These calculated values have been blurred a little, so none is exact

According to approximate HSE06, N on O's site next to Y on Hf's site in polar orthorhombic HfO2 (space group Pca21) has a E_B (neutral) of 1.03 eV.